Approximate values from a learned model for materials that may not exist (not calculations).

formula, space group, functional, remark, highest-frequency Γ mode without LO–TO splitting [cm-1]
Cd2SrO3, P-3m1, ML-r²SCAN, without LO-TO splitting, 459
V2MoO8, Pmn21, ML-r²SCAN+U, without LO-TO splitting, 1048